Q: What does ML-r²SCAN with HSE06 band edges give for interstitial N (N_i) in orthorhombic VSr2N3 [Cmce] (remark: further charges may be stable)?
A: The (0/−) level relative to the valence band maximum is 1.7 eV.

Q: What does ML-DFT-HSE06 give for an Al vacancy (V_Al) in tetragonal AlCd2AuS4 [I-42m] (remark: further charges may be stable)?
A: The (0/−) level relative to the valence band maximum is 0.9 eV.

Task: estimate the ML-DD-RSH-CAM result for interstitial Mg (Mg_i) in rhombohedral TiGa2MgO6 [R3] (remark: further charges may be stable).
Answer: (0/−) level relative to the valence band maximum 5.6 eV

Q: What does ML-DFT-HSE06 give for a Co dopant on a Sc site (Co_Sc) in cubic ScN (scandium nitride) [Fm-3m] (remark: further charges may be stable)?
A: The (0/−) level relative to the valence band maximum is 0.2 eV.